Estimates, from a fitted model

# ML-estimated volume per atom [Å³]; ML-estimated total thermal conductivity [W/(m K)]; ML-estimated ΔH_f [eV/at.]; ML-estimated polycrystalline bulk modulus [GPa]; ML-estimated highest phonon frequency [meV]
Ba2 Na1 O6 Zn3: 14.83, 1.90, -2.22, 90, 81.9
C₇HInF₂NSe₅: 18.32, 1.59, -0.06, 12, 316
B1 Br4 C9 Cl3 F2 O2: 18.54, 1.28, -0.41, 10, 252
CsMnC4N4: 18.42, 2.10, -0.07, 26, 279
H7 I2 Mo1 N9: 13.91, 2.13, 0.12, 12, 390
CoBi₀.₉₆Pb₀.₀₄TeO [P4/nmm, No. 129]: 20.0, 3.22, -0.63, 60, 59.7
Fe1 Nd1 Pt4: 17.03, 11.2, -0.68, 190, 28.4
BHf2Tm: 19.52, 15.5, -0.44, 100, 58.5
Ca3 Cr1 N4: 14.77, 4.97, -1.09, 90, 113
As1 Br2 Cd2: 28.4, 0.87, -0.69, 30, 27.1
Tl₀.₉₉In₀.₀₁: 28.6, 43.5, 0.00, 32, 11.2
Al10 Ce1 Cr2: 16.57, 4.25, -0.27, 100, 49.5
K3BAs2: 31.4, 1.60, -0.44, 16, 125
Cl10 H2 P1 Sb1 [P2₁/c, No. 14]: 25.6, 0.67, -0.74, 8, 171
Br4 K2 O2 Os1: 26.7, 0.70, -1.25, 13, 97.2
Zn3Ti2Ru2: 14.50, 18.8, -0.40, 160, 38.8